{"compound": "MnPS₃(001) with a Rb₂CaH₄(001) overlayer, coincidence cell 2", "method": "ML-r2SCAN+rVV10", "remark": "this method failed a lab check", "separation work [J/m²]": 0.2}
{"compound": "I41/amd Sn(101) on Pnma LaGaO3(001)", "method": "ML-r2SCAN+rVV10", "remark": "this method failed a lab check", "separation work [J/m²]": 0.8}
{"compound": "BaNbO₃(100) with a tetragonal GeO₂(100) overlayer", "method": "ML-r2SCAN+rVV10", "remark": "this method failed a lab check", "separation work [J/m²]": 1.9}
{"compound": "ZnTe(110) with a CaGeN₂(110) overlayer", "method": "ML-r2SCAN+rVV10", "remark": "this method failed a lab check", "separation work [J/m²]": 0.7}